Calculated results with some random noise added

## monoclinic HfO2, nitrogen at an oxygen site paired with interstitial copper
approximate HSE06 results
defect-pair binding energy for N_O(0) + Cu_i(+2) → N_O–Cu_i(+2): 0.76 eV

## 4H-SiC, complex formed by a vanadium dopant on a silicon site and a silicon antisite on the carbon site
approximate HSE results
binding energy (positive if they attract) (Si_C(0) + vanadium_Si(+1) → Si_C–vanadium_Si(+1)): 1.03 eV